Estimated by a model fitted to DFT

Compound & Symmetry & System & Theory & Result \\
\hline
rhombohedral LaAlO$_3$ & - & vanadium interstitial migration, q=+3 & ML-predicted r²SCAN & migration barrier 1.75 eV \\
Al2O3 & R-3c & Co_int^0, corundum & surrogate r2SCAN & kinetic barrier to long-range diffusion 1.6 eV \\
Si & - & vacancy-assisted Pd on Si sites (with V_Si) in charge state 0, diamond-cubic & surrogate r2SCAN & rate-limiting migration barrier 1.21 eV \\
orthorhombic NiSi & - & I_Si + V_Si complex & ML-r2SCAN & activation energy for migration 2.03 eV \\
CdTe & F-43m & Ge(i)^0, zinc-blende & ML-r2SCAN & migration barrier 0.51 eV \\
BAs & F-43m & Pt migration by the interstitial mechanism, zinc-blende, charge 0 & ML-predicted r2SCAN & long-range migration barrier 1.18 eV \\
Y3Al5O12 & - & S in interstitial configuration in charge state 0, garnet & surrogate r2SCAN & hopping barrier for long-range diffusion 0.85 eV \\
α-quartz SiO2 & - & diffusing Cu interstitials in charge state +2 & ML-predicted r2SCAN & migration energy 0.13 eV \\
ZnTe & - & interstitial Au atom in charge state +1, zinc-blende & ML-predicted r2SCAN & migration barrier 0.38 eV \\
SiC & - & substitutional Co on the Si sublattice diffusing with a Si vacancy with charge 0, 4H & surrogate r2SCAN & migration energy 3.92 eV \\
In2O3 & Ia-3 & Ru migration by the interstitial mechanism, bixbyite, charge +1 & surrogate r2SCAN & hopping barrier for long-range diffusion 1.11 eV \\
ZnO & P63mc & Si migration by the interstitial mechanism, wurtzite, charge +2 & ML-r2SCAN & energy barrier for diffusion (excluding formation) 0.99 eV \\